Estimates for ideal, clean interfaces

Within estimated r2SCAN+rVV10, Pb(110) on top of ScNbO4(010) (remark: this method failed a lab check: work of separation) is found to have an ideal work of separation (W_sep) of 0.41 J/m². Within estimated r2SCAN+rVV10, Im-3m Na(111) on P3121 AlAsO4(0001) (remark: this method failed a lab check: work of separation) is found to have an ideal work of separation (W_sep) of 1.92 J/m².